Machine-learning estimates, not calculations

We ran estimated r2SCAN+rVV10 on body-centered tetragonal In (001) on top of C15 ZrW₂ (100) and found that its work of separation is 3.31 J/m².